Estimates for ideal, clean interfaces

1. tetragonal Mn2Au (001) with an orthorhombic Pd3Te2 (110) overlayer: ML-r²SCAN+rVV10 work of separation per unit area 2.7 J/m2
2. Fm-3m Au(111) on P4/mmm CuAu(001): ML-r²SCAN+rVV10 work of separation per unit area 3.03 J/m2
3. orthorhombic IrGe (011) with a cubic NiAl (111) overlayer: ML-r²SCAN+rVV10 work of separation per unit area 3.16 J/m2
4. α-Li3N (11-20) with a bcc V (110) overlayer: ML-r²SCAN+rVV10 (remark: this method failed a lab check: work of separation) work of separation per unit area 2.89 J/m2
5. I41/a SrZnF4(001) on R-3m CaCN2(01-12): ML-r²SCAN+rVV10 work of separation per unit area 0.82 J/m2
6. CrB-type NiB (110) with an orthorhombic SrSn (001) overlayer: ML-r²SCAN+rVV10 work of separation per unit area 1.86 J/m2
7. rhombohedral Bi2Te2Se (0001) with a chalcopyrite-type CuPN2 (100) overlayer: ML-r²SCAN+rVV10 work of separation per unit area 0.58 J/m2
8. CsCl-type ThTe (110) with a hexagonal Ta2GaC (0001) overlayer: ML-r²SCAN+rVV10 work of separation per unit area 2.87 J/m2
9. orthorhombic Ag2BaSnSe4 (001) with an orthorhombic IrGe (011) overlayer: ML-r²SCAN+rVV10 (remark: this method failed a lab check: work of separation) work of separation per unit area 0.83 J/m2
10. orthorhombic Ba2ZnBi2 (010) with an orthorhombic Nb5B6 (010) overlayer: ML-r²SCAN+rVV10 (remark: this method failed a lab check: work of separation) work of separation per unit area 1.59 J/m2
11. Pm-3m MgAg(100) on Fm-3m NbN(100): ML-r²SCAN+rVV10 work of separation per unit area 1.29 J/m2
12. Fddd RuAl2(001) on R-3m KHoS2(10-14): ML-r²SCAN+rVV10 work of separation per unit area 1.08 J/m2
13. fcc Pt (110) with a cubic ErSb (100) overlayer: ML-r²SCAN+rVV10 work of separation per unit area 3.19 J/m2
14. tetragonal PrOI (001) with a cubic HfRu (100) overlayer: ML-r²SCAN+rVV10 (remark: this method failed a lab check: work of separation) work of separation per unit area 0.68 J/m2
15. Pm-3m TbZn(100) on Fm-3m ScS(100): ML-r²SCAN+rVV10 work of separation per unit area 2.13 J/m2
16. Pm-3m PrB6(111) on R-3 ZnPdF6(0001): ML-r²SCAN+rVV10 (remark: this method failed a lab check: work of separation) work of separation per unit area 3.21 J/m2